Estimates, from a fitted model

For each compound: ML-estimated lattice part of the thermal conductivity [W/m·K]; ML-estimated energy of formation [eV/atom]; ML-estimated bulk modulus [GPa]; ML-estimated shear modulus [GPa]
niobium cobalt nickel antimonide (Nb0.86Co0.95Ni0.05Sb) 3.80, -0.34, 150, 71
ZrTeS 3.25, -1.40, 35.1, 22
HfSeS 5.4, -1.63, 37.4, 26
barium carbide (BaC) 2.81, -0.17, 23.1, 11
Yb-Fe-Zn-Mg compound YbFe2Zn16.1Mg3.9 2.26, -0.15, 79, 42
RbZrSbS4 1.00, -1.23, 26.6, 15
AlP4O8 4.52, -2.35, 25.2, 20
Ta0.81Ir0.2Co0.8Sb 2.68, -0.36, 155, 73
HoSnSi (F-43m) 3.23, -0.60, 78, 42
magnesium indium phosphide (Mg3InP3) 3.45, -0.62, 56, 28
PrCoP 5.8, -1.09, 111, 49
ZnFe2P1.88Si0.12 6.1, -0.50, 128, 75
NiCoBi (F-43m) 3.09, 0.08, 109, 37
K0.7Rb2.3Sb2Au3 0.495, -0.42, 21.3, 10
cubic Sb2TeIr (#204) 4.22, -0.42, 101, 50
Ag0.8Pd0.2 2.64, -0.06, 122, 37